formula; symmetry; method; result
tetragonal ScMg3Ni4; #123; ML-DFT-r2SCAN; ε″(633 nm) 12.0
monoclinic Cr5Si; #12; ML-DFT-r2SCAN; elastic stiffness C33 278 GPa
LaYO2F2; P4mm; ML-DFT-r2SCAN; predicted dE_g^dir/d ln V -2.63 eV
rhombohedral Ca2Fe17; #166; ML-DFT-r2SCAN; real part ε1 of the complex permittivity for 633 nm light -1.8